Output of a DFT surrogate for real and hypothetical materials (not simulated directly).

compound  space group  method  electronic DOS at the Fermi energy [per eV per atom]
monoclinic RuNiCe2  P21/c, monoclinic  ML-r²SCAN  1.18
Zr12Fe18Co3Ni2Ag  P3m1  ML-r²SCAN  0.650
tetragonal PaZn3N4  P4mm, tetragonal  ML-r²SCAN  0.277
Y15In12Se2S  Immm  ML-r2SCAN+rVV10  0.449
orthorhombic Bi4YCa  Imm2, orthorhombic  ML-r²SCAN  0.361
rhombohedral Rh3Ag3Sc2  R3m, rhombohedral  ML-r²SCAN  0.437
LaRh2Al3  Cmcm  ML-r²SCAN  0.449
monoclinic Ba8GeN2  C2/m, monoclinic  ML-r2SCAN+rVV10  0.440
orthorhombic In3Pt2Pd2  Cmmm, orthorhombic  ML-r²SCAN  0.325
tetragonal AuCo14Ga7Al10Ca9  I4/mmm, tetragonal  ML-r²SCAN  0.382
orthorhombic GaLa3N  Imma, orthorhombic  ML-r²SCAN  0.485
orthorhombic InNiLa6  Amm2, orthorhombic  ML-r²SCAN  1.00